Machine-learning estimates for possibly hypothetical materials:

We ran ML-r²SCAN+rVV10 on D03 Fe$_3$Si(100) deposited on cubic FeNi$_3$(100) and found that its contact potential is -0.6 eV.
When orthorhombic PtGe$_2$(101) deposited on rock-salt HoS(100) is calculated with ML-r²SCAN+rVV10, the contact potential is 2.3 eV.
We ran ML-r²SCAN+rVV10 on rhombohedral B$_{13}$C$_2$(01$\bar{1}$2) deposited on bcc Mo(100), lattice match 3 and found that its contact potential is 1.1 eV.
When tetragonal Sn(100) deposited on cubic PtSn$_2$(111) is calculated with ML-r²SCAN+rVV10, the contact potential is -0.2 eV.